Formula & Symmetry & Method & Localised surface plasmon Q factor (−ε1/ε2) for 633 nm light \\
\hline
AlPdIrZr & F-43m, no. 216 & ML-r²SCAN & 0.03 \\
RhCu4Ca2Ge3 & P-4m2, no. 115 & ML-r²SCAN & 0.62 \\
BiGa5Mg6 & Cmmm, no. 65 & ML-r²SCAN & 1.03 \\
GaHg3Ca & P2_1/m, no. 11 & ML-r²SCAN & 0.45 \\
SnZn3Ca2 & Fmmm, no. 69 & ML-r²SCAN & 0.57 \\
NbMn2 & Fd-3m & ML-r²SCAN & 0.03 \\
Au5Ag6Hf & C2/m, no. 12 & ML-r²SCAN & 0.62 \\
Ir2CoPt & I4/mmm & ML-r²SCAN & 0.55 \\
Ag5Hf2Ca5 & C2/m, no. 12 & ML-r²SCAN & 0.53 \\
In7Ta4ZrB & Cmm2, no. 35 & ML-r²SCAN & 0.01 \\
Nb4TaB4 & I4/m, no. 87 & ML-r²SCAN+rVV10 & 0.00 \\
In2PtRhAg4 & P-6m2, no. 187 & ML-r²SCAN & 0.48 \\
In2Zn2Gd3 & C2/m, no. 12 & ML-r²SCAN & 0.09 \\
Ti4C2SbTe & P-6m2, no. 187 & ML-r²SCAN & 0.12 \\
SbGa3 & Fm-3m, no. 225 & ML-r²SCAN & 2.02 \\
GaAu2Mg4 & R-3m, no. 166 & ML-r²SCAN & 0.98 \\
Zn3V3N & Fd-3m, no. 227 & ML-r²SCAN & 0.01 \\
AlMnAg2Ba & Imm2, no. 44 & ML-r²SCAN & 0.55 \\
LaMg3Zn4 & R-3m & ML-r²SCAN & 0.58 \\
Ni5Ga & C2/m & ML-r²SCAN & 0.58 \\
Ga4CuMg5 & P4/mmm, no. 123 & ML-r²SCAN & 3.35 \\
Au7PtPd4 & I4/m, no. 87 & ML-r²SCAN & 0.52 \\
Ga3InAg4Ca2 & P-4m2, no. 115 & ML-r²SCAN & 1.42 \\
Mg2Ti2Cu2O & I4/mmm & ML-r²SCAN & 0.11 \\